amorphous Si73B14Al13 oxide; ML-r²SCAN+rVV10 (remark: a learned potential made the glass); Young's modulus E 62 GPa
non-crystalline HfAlScON (20.4 at.% Hf, 11.3 at.% Al, 6 at.% Sc, 52.9 at.% O and 9.3 at.% N); ML-r²SCAN+rVV10 (remark: a learned potential made the glass); density (d) 7.2 g/cc
SrHf₀.₅Sn₀.₅O₃/LaScO₃ heterojunction, coherently strained to (001)-oriented SrTiO₃; an ML model of a dielectric-dependent hybrid + spin-orbit coupling (remark: this method failed a lab check); VBO (SrHf₀.₅Sn₀.₅O₃ relative to LaScO₃) -0.8 eV
Cu₂SiSe₃(010)/GeSb₂Te₄(0001) interface; ML-r²SCAN+rVV10 with HSE06 band edges; VBO (Cu₂SiSe₃ relative to GeSb₂Te₄) -0.5 eV
amorphous As12Se88; ML-r²SCAN+rVV10 (remark: a learned potential made the glass); density (d) 4.2 g/cc
KHgI₃·H₂O [Pna2₁, #33]; ML-HSE06; estimated E_gap 2.8 eV
Na₂TeTi₂O₈ [C2/m, #12]; ML-r²SCAN+U (remark: without LO-TO splitting); highest Γ-point phonon frequency 761 1/cm
Ta₂Mn₉V₁₂Fe [P3, #143]; ML-r²SCAN; shear modulus of elasticity 89 GPa